Estimates, from a fitted model

# ML-estimated Debye temperature [K]; ML-estimated rigidity modulus [GPa]; ML-estimated Young's modulus [GPa]
Mg2.97Y0.03Sb2 | 230, 15.6, 40
Nb0.92Ti0.08Se2 | 230, 27.8, 70
Nb2O3 | 500, 88, 230
Cu2MgLa | 230, 21.6, 58
Cu3InN | 280, 48.5, 130
Ru8Sn9Tm26 | 210, 39.1, 100
Cu2BaP2 | 310, 36.8, 90
HfSi0.17Al1.83 | 410, 86, 210
TlMg2S3 | 250, 20.4, 52
WPd2Cd (#225) | 270, 65, 180
Sr8Ga20.97Si25.03 | 370, 41.6, 100
NiTe2Pd2 (#11) | 210, 30.0, 80
EuBr | 160, 13.6, 34
Zn2Nd4As5 | 280, 41.5, 100
Se3Bi | 160, 14.6, 37
ZnNa6Ge2 | 260, 11.8, 29
In2LiO4 (#227) | 400, 47.7, 120
BiBe | 220, 31.2, 77
SiMoPt | 360, 98, 260
Ge3Au5 | 170, 22.1, 65
AgTbS4 | 260, 25.7, 66
Ir2SnNb | 240, 73, 200
Nb0.73Hf0.27 | 210, 29.5, 77
Li3K2As3 | 280, 17.2, 42
Pd0.03Pt0.97SbS (#198) | 250, 37.1, 100
Ir0.765P0.135Tm0.84Se | 220, 46.0, 120
Rh2Pd2La | 260, 50, 140
YCaBS4 | 330, 25.4, 65
Bi5In4Ca5 | 160, 18.8, 48
Ho3Fe5O12 | 500, 74, 190
Rh3Co4O10 | 430, 63, 170
Nb3.3Al0.7 | 310, 52, 150